Task: estimate the ML-r2SCAN with HSE06 band edges result for PdIn on β-Ga2O3(100) (remark: this method failed a lab check).
Answer: electron barrier 0.48 eV

Q: What does ML-r2SCAN with HSE06 band edges give for a Pt₃Te₄/GaSb(110) stack (remark: this method failed a lab check)?
A: The electron barrier is 0.54 eV.

Task: estimate the ML-r2SCAN with HSE06 band edges result for a RhO₂/Ga₂AsP(001) stack (remark: this method failed a lab check).
Answer: electron barrier 1.40 eV

Task: estimate the ML-r2SCAN with HSE06 band edges result for an YCu₅/AlSb(001) stack (remark: this method failed a lab check).
Answer: electron barrier 0.71 eV

Task: estimate the ML-r2SCAN with HSE06 band edges result for a Hf₂Ni/Ge(100) stack (remark: this method failed a lab check).
Answer: electron barrier 0.46 eV

Task: estimate the ML-r2SCAN with HSE06 band edges result for a NbH₂/In₂AsP(001) stack (remark: this method failed a lab check).
Answer: electron barrier -0.11 eV

Task: estimate the ML-r2SCAN with HSE06 band edges result for a ZrNi₂Si₂/Ge(100) stack (remark: this method failed a lab check).
Answer: electron barrier 0.60 eV

Q: What does ML-r2SCAN with HSE06 band edges give for a La₂Ni₃/Si(100) stack, with Mg segregated at the interface (remark: this method failed a lab check)?
A: The electron barrier is 0.34 eV.

Task: estimate the ML-r2SCAN with HSE06 band edges result for a Sr₅Ge₃/BAs(001) stack (remark: this method failed a lab check).
Answer: electron barrier 1.34 eV

Task: estimate the ML-r2SCAN with HSE06 band edges result for a ZrGa₂/BP(001) stack (remark: this method failed a lab check).
Answer: electron barrier 0.93 eV

Q: What does ML-r2SCAN with HSE06 band edges give for AuAl2 on AlGaN2(0001) (remark: this method failed a lab check)?
A: The electron barrier is 1.19 eV.

Q: What does ML-r2SCAN with HSE06 band edges give for a Lu₅Si₃/Si(110) stack (remark: this method failed a lab check)?
A: The electron barrier is 0.34 eV.

Task: estimate the ML-r2SCAN with HSE06 band edges result for a VPt₃/In₂AsP(001) stack (remark: this method failed a lab check).
Answer: electron barrier 0.05 eV

Task: estimate the ML-r2SCAN with HSE06 band edges result for an InBi/H-terminated diamond(110) stack (remark: this method failed a lab check).
Answer: electron barrier 4.91 eV

Task: estimate the ML-r2SCAN with HSE06 band edges result for a TaGe₂/6H-SiC(0001̄) stack (remark: this method failed a lab check).
Answer: electron barrier 1.61 eV

Q: What does ML-r2SCAN with HSE06 band edges give for VP on diamond(001) (remark: this method failed a lab check)?
A: The electron barrier is 4.07 eV.

Task: estimate the ML-r2SCAN with HSE06 band edges result for a ZrRu/Ga₂AsP(110) stack (remark: this method failed a lab check).
Answer: electron barrier 0.89 eV

Q: What does ML-r2SCAN with HSE06 band edges give for ZrIr2 on AlP(001) (remark: this method failed a lab check)?
A: The electron barrier is 0.53 eV.

Q: What does ML-r2SCAN with HSE06 band edges give for a VRh₃/6H-SiC(0001) stack (remark: this method failed a lab check)?
A: The electron barrier is 1.55 eV.

Task: estimate the ML-r2SCAN with HSE06 band edges result for YGa6 on AlGaN2(000-1) (remark: this method failed a lab check).
Answer: electron barrier 1.82 eV

Q: What does ML-r2SCAN with HSE06 band edges give for a V₃Ge/c-BN(001) stack (remark: this method failed a lab check)?
A: The electron barrier is 3.24 eV.

Task: estimate the ML-r2SCAN with HSE06 band edges result for a Ti₂AlC/Si(110) stack (remark: this method failed a lab check).
Answer: electron barrier 0.31 eV

Q: What does ML-r2SCAN with HSE06 band edges give for a MgRh/3C-SiC(100) stack (remark: this method failed a lab check)?
A: The electron barrier is 0.69 eV.

Q: What does ML-r2SCAN with HSE06 band edges give for a Ta₅Sb₄/4H-SiC(0001̄) stack (remark: this method failed a lab check)?
A: The electron barrier is 1.47 eV.

Q: What does ML-r2SCAN with HSE06 band edges give for a W₂B/GaN(0001) stack (remark: this method failed a lab check)?
A: The electron barrier is 0.70 eV.

Task: estimate the ML-r2SCAN with HSE06 band edges result for a LaPt₅/diamond(110) stack (remark: this method failed a lab check).
Answer: electron barrier 4.08 eV

Q: What does ML-r2SCAN with HSE06 band edges give for a TiGe₂/ZnO(0001̄) stack (remark: this method failed a lab check)?
A: The electron barrier is 0.36 eV.

Task: estimate the ML-r2SCAN with HSE06 band edges result for a SrGe/BAs(001) stack (remark: this method failed a lab check).
Answer: electron barrier 1.26 eV

Task: estimate the ML-r2SCAN with HSE06 band edges result for a Pd₃Sn/AlGaN₂(0001̄) stack (remark: this method failed a lab check).
Answer: electron barrier 2.84 eV

Q: What does ML-r2SCAN with HSE06 band edges give for ScPd3 on AlGaSb2(110) (remark: this method failed a lab check)?
A: The electron barrier is 0.44 eV.

Task: estimate the ML-r2SCAN with HSE06 band edges result for an YC₂/CdZnTe₂(001) stack (remark: this method failed a lab check).
Answer: electron barrier 0.23 eV

Task: estimate the ML-r2SCAN with HSE06 band edges result for a NiAs/diamond(111) stack (remark: this method failed a lab check).
Answer: electron barrier 4.16 eV